Machine-learning estimates, not calculations

ML-r2SCAN+rVV10 predicts that P6/mmm ZrB2(0001) on F-43m CuCl(100) (remark: this method failed a lab check: work of separation) has a work of separation per unit area of 2.93 J/m².

ML-r2SCAN+rVV10 gives Cmcm Pd3Te2(110) on I4/mmm Bi2O2Te(101) (remark: this method failed a lab check: work of separation) a work of separation per unit area of 0.92 J/m².

ML-r2SCAN+rVV10 gives ScRh3 (110) on LaRu2 (100) a work of separation per unit area of 4.01 J/m².

ML-r2SCAN+rVV10 gives CrB (021) on SnS (100) (remark: this method failed a lab check: work of separation) a work of separation per unit area of 2.55 J/m².

ML-r2SCAN+rVV10 gives P-31m Ta2N(0001) on R-3 CaSnO3(0001) (remark: this method failed a lab check: work of separation) a work of separation per unit area of 2.49 J/m².

ML-r2SCAN+rVV10 predicts that P4/mmm MnPt(110) on Pnma MoO3(100) (remark: this method failed a lab check: work of separation) has a work of separation per unit area of 1.7 J/m².

ML-r2SCAN+rVV10 predicts that V (110) on Ta6S (100) has a work of separation per unit area of 4.27 J/m².

ML-r2SCAN+rVV10 gives NiAl (110) on TiNiSn (110) (remark: this method failed a lab check: work of separation) a work of separation per unit area of 3.82 J/m².